These calculated values have been blurred a little, so none is exact

approximate HSE06 predicts that an extra, interstitial O atom next to an O atom at an interstitial site in α-quartz SiO2 (space group P3221) has a stabilization energy of the pair in O_i(0) + O_i(0) → O_i–O_i(0) of 1.72 eV.
approximate HSE06 gives the La-on-Al substitution paired with C occupying one O site at nearest-neighbour distance in α-Al2O3 (remark: the host may rearrange around C_O–La_Al(+2)) a binding energy (positive if they attract) (C_O(+2) + La_Al(0) → C_O–La_Al(+2)) of 1.76 eV.
approximate HSE06 gives a vacant Zn site adjacent to substitutional Cl on the S site in zinc-blende ZnS (remark: the host may rearrange around Cl_S–v_Zn(+1)) a binding energy for Cl_S(+1) + v_Zn(0) → Cl_S–v_Zn(+1) of 1.2 eV.
approximate HSE06 predicts that a vacant Si site and Ga on the Si sublattice side by side in diamond cubic Si (space group Fd-3m) has a pair binding energy (Ga_Si(-1) + v_Si(0) → Ga_Si–v_Si(-1)) of 1.21 eV.
approximate HSE06 gives interstitial O and Ge on the Si sublattice side by side in β-Si3N4 a binding energy with pair and constituents neutral of 0.07 eV.
approximate HSE06 predicts that the O monovacancy adjacent to the Mg_Hf substitutional defect in ferroelectric orthorhombic HfO2 has an energy lowering upon pairing, Mg_Hf(-2) + v_O(+2) → Mg_Hf–v_O(0) of 1.35 eV.
approximate HSE06 predicts that a nearest-neighbor pair of a hydrogen interstitial and indium in place of one gallium atom in beta-Ga2O3 has a pair binding energy (In_Ga(0) + H_i(+1) → In_Ga–H_i(+1)) of -0.31 eV.
approximate HSE06 predicts that a complex of nitrogen replacing an oxygen atom and a Zn_In substitution in bixbyite In2O3 (space group Ia-3) has a binding energy (positive if they attract) (N_O(+3) + Zn_In(-1) → N_O–Zn_In(+2)) of 2.6 eV.